Output of a DFT surrogate:

Formula & Theory & Electron barrier [eV] \\
\hline
Mo(110)/MgGa$_2$O$_4$(001) interface & ML-r2SCAN+rVV10 with HSE06 band edges & 1.12 \\
Fe(110)/SrMoO$_4$(001) interface & ML-r2SCAN+rVV10 with HSE06 band edges & 0.86 \\